Machine-learning estimates, not calculations

* rhombohedral Ni$_{3}$C (10$\bar{1}$4) on an orthorhombic YGe$_{3}$ (010) substrate: estimated r²SCAN+rVV10 work of separation W$_{sep}$ 3.85 J/m^2
* hexagonal Ba$_{4}$Ta$_{2}$O$_{9}$ (0001) on a cubic ZrO$_{2}$ (111) substrate: estimated r²SCAN+rVV10 work of separation W$_{sep}$ 0.4 J/m^2
* bcc Nb (110) on a perovskite PrScO$_{3}$ (100) substrate: estimated r²SCAN+rVV10 (remark: this method failed a lab check: work of separation) work of separation W$_{sep}$ 2.1 J/m^2
* tetragonal TiAl (110) on a hexagonal Cd (0001) substrate: estimated r²SCAN+rVV10 work of separation W$_{sep}$ 1.79 J/m^2
* tetragonal MnIr (101) on a trigonal La$_{2}$O$_{3}$ (0001) substrate: estimated r²SCAN+rVV10 (remark: this method failed a lab check: work of separation) work of separation W$_{sep}$ 1.46 J/m^2
* tetragonal W$_{2}$B (101) on a chalcopyrite-type CuPN$_{2}$ (101) substrate: estimated r²SCAN+rVV10 (remark: this method failed a lab check: work of separation) work of separation W$_{sep}$ 4.02 J/m^2
* cubic TbHg (100) on a tetragonal CuAl$_{2}$ (211) substrate: estimated r²SCAN+rVV10 work of separation W$_{sep}$ 2.71 J/m^2
* bcc Cs (100) on a bcc Li (100) substrate: estimated r²SCAN+rVV10 work of separation W$_{sep}$ 0.27 J/m^2